Estimated by a model fitted to DFT

Task: estimate the ML-r2SCAN+rVV10 result for anti-Ruddlesden-Popper Ca4P2O(001) on a tetragonal Ba2OTe(001) substrate.
Answer: work of separation W_sep 0.4 J/m²

Q: What does ML-r2SCAN+rVV10 give for hexagonal Nd2O3(0001) on an orthorhombic SrGa2Te4(010) substrate?
A: The work of separation W_sep is 0.6 J/m².

Task: estimate the ML-r2SCAN+rVV10 result for hexagonal NbSi2(10-10) on a zircon-type YVO4(110) substrate (remark: this method failed a lab check: work of separation).
Answer: work of separation W_sep 1.5 J/m²

Q: What does ML-r2SCAN+rVV10 give for bcc K(110) on a cubic Cu3Au(100) substrate?
A: The work of separation W_sep is 1.2 J/m².

Task: estimate the ML-r2SCAN+rVV10 result for cubic LaPd3(100) on an orthorhombic Pb2OClF(010) substrate (remark: this method failed a lab check: work of separation).
Answer: work of separation W_sep 0.8 J/m²

Q: What does ML-r2SCAN+rVV10 give for P42/mnm CrO2(101) on I-42d CuGaSe2(101) (remark: this method failed a lab check: work of separation)?
A: The work of separation W_sep is 0.9 J/m².

Q: What does ML-r2SCAN+rVV10 give for pyrite-type PdAs2(100) on a D022 NbGa3(001) substrate?
A: The work of separation W_sep is 2.2 J/m².

Task: estimate the ML-r2SCAN+rVV10 result for Fd-3m SrPd2(110) on Pnma SrNbO3(100).
Answer: work of separation W_sep 2 J/m²

Task: estimate the ML-r2SCAN+rVV10 result for R-3m LiPb(11-20) on I-4 Ti3Ge(110).
Answer: work of separation W_sep 1.6 J/m²

Q: What does ML-r2SCAN+rVV10 give for Cmcm ZrSi2(010) on Pnma InSbS3(001) (remark: this method failed a lab check: work of separation)?
A: The work of separation W_sep is 2 J/m².

Task: estimate the ML-r2SCAN+rVV10 result for orthorhombic Ta5B6(010) on a cubic MgAg(100) substrate.
Answer: work of separation W_sep 3.3 J/m²

Task: estimate the ML-r2SCAN+rVV10 result for hexagonal Zr5Al3C(10-10) on a tetragonal ScVO4(101) substrate (remark: this method failed a lab check: work of separation).
Answer: work of separation W_sep 1.9 J/m²

Q: What does ML-r2SCAN+rVV10 give for P6/mmm MgB2(10-11) on Fm-3m NbC(100)?
A: The work of separation W_sep is 2.1 J/m².

Q: What does ML-r2SCAN+rVV10 give for NaCl-type ThSe(100) on a trigonal CaMg2N2(0001) substrate (remark: this method failed a lab check: work of separation)?
A: The work of separation W_sep is 1 J/m².

Task: estimate the ML-r2SCAN+rVV10 result for P63/mmc Ti3AlC2(0001) on P63/mmc Ti(10-11).
Answer: work of separation W_sep 4.2 J/m²

Q: What does ML-r2SCAN+rVV10 give for cubic Ir3Ge7(110) on a tetragonal Mo5Ge3(110) substrate?
A: The work of separation W_sep is 3.2 J/m².

Q: What does ML-r2SCAN+rVV10 give for trigonal CaI2(0001) on an orthorhombic Y3TaO7(110) substrate?
A: The work of separation W_sep is 0.3 J/m².

Task: estimate the ML-r2SCAN+rVV10 result for tetragonal Ta3B2(110) on a tetragonal SrAu2O4(112) substrate (remark: this method failed a lab check: work of separation).
Answer: work of separation W_sep 6.1 J/m²

Q: What does ML-r2SCAN+rVV10 give for Fm-3m Ag(111) on C2/c NdB3O6(10-1) (remark: this method failed a lab check: work of separation)?
A: The work of separation W_sep is 0.5 J/m².

Task: estimate the ML-r2SCAN+rVV10 result for Cu3Au(111) deposited on LiF(110) (remark: this method failed a lab check: a work of adhesion's change between two substrates).
Answer: work of separation W_sep 0.5 J/m²

Q: What does ML-r2SCAN+rVV10 give for tetragonal YPO4(100) on a zircon-type HfSiO4(100) substrate?
A: The work of separation W_sep is 2.2 J/m².

Task: estimate the ML-r2SCAN+rVV10 result for α-Pt2Si(100) on a B27-TiB(101) substrate.
Answer: work of separation W_sep 4.5 J/m²

Task: estimate the ML-r2SCAN+rVV10 result for Im-3m Nb(110) on F-43m AlP(110) (remark: this method failed a lab check: work of separation).
Answer: work of separation W_sep 2.7 J/m²

Q: What does ML-r2SCAN+rVV10 give for rhombohedral KNdTe2(10-11) on a tetragonal K2PtCl4(201) substrate?
A: The work of separation W_sep is 0.3 J/m².